Approximate values from a learned model for known or invented materials (not simulated directly):

We ran ML-DFT-r2SCAN on NdMnCo3B4 [P3m1, no. 156] and found that its plasma energy ħω_p is 2.22 eV.
When ZrN(100)/ML ZrSe3 is calculated with ML-r2SCAN+rVV10 with HSE06 band edges (remark: this method failed a lab check), the Schottky barrier to the conduction band is 0.29 eV.
When Ca3FeGa3Sn2 [P-62m, no. 189] is calculated with ML-DFT-r2SCAN, the compression modulus is 53 GPa.
We ran ML-r2SCAN, from the Fermi surface on CrRh [Pm-3m, no. 221] and found that its average plasma frequency is 6.01 eV.
We ran ML-r2SCAN+rVV10 with HSE06 band edges on TaP(001) (I41md) deposited on LiF(100) (Fm-3m) (remark: this method failed a lab check) and found that its Schottky barrier to the conduction band is 4.38 eV.
When Re3Ta deposited on a-HfO2 is calculated with ML-DFT-r2SCAN (remark: a learned potential made the glass), the unrelaxed W_sep is 3.16 J/m².
We ran ML-DFT-r2SCAN on C in W at 650 K and found that its grain-boundary segregation free energy ΔG_seg is -2.83 eV.
We ran ML-r2SCAN+rVV10 on amorphous Hf-Si-Al-O (cation ratio Hf:Si:Al = 46:32:22) (remark: a learned potential made the glass) and found that its elastic modulus is 114 GPa.
We ran ML-r2SCAN+rVV10, averaged at 300 K on ordered Sr0.5Ca0.5SnO3 [R-3, no. 148] and found that its average hole effective mass is 3.9 m_e.
When Ru2Si on ZnO(10-10) is calculated with ML-DFT-r2SCAN, the interface energy per unit area is 1.43 J/m².
We ran ML-r2SCAN+U on Na2TiO3 [Immm, no. 71] and found that its shear elastic modulus is 58 GPa.
When amorphous Sc50Nb38B12 oxide is calculated with ML-r2SCAN with HSE06's shift (remark: a learned potential made the glass; this method failed a lab check), the estimated Tauc-plot optical bandgap is 4.46 eV.
When Ac8La4O9 [Cm] is calculated with ML-r2SCAN+rVV10, the shear elastic modulus is 30.6 GPa.
We ran ML-DFT-r2SCAN on LaMgKTeO6 [P-3, no. 147] and found that its heat of formation is -2.39 eV/atom.
When Sr2Pt(OH)8 [P21/c, no. 14] is calculated with ML-DFT-r2SCAN, the hole effective mass m_h* is 9.9 m_e.
When the CoAl(110)/NaTaO3(010) interface is calculated with ML-r2SCAN+rVV10 with HSE06 band edges, the Schottky barrier to the conduction band is 0.42 eV.